crystal; symmetry; theory; estimated electronic band gap [eV]
GeCoSe₃; No. 11; ML-DFT-HSE06; 0.00